Estimated by a model fitted to DFT

With estimated HSE06, we obtain for a nearest-neighbor pair of a Cr atom at an interstitial site and Al on the Hf site in monoclinic HfO2 a binding energy (positive if they attract) (Al_Hf(-1) + Cr_i(+3) → Al_Hf–Cr_i(+2)) of 1.89 eV.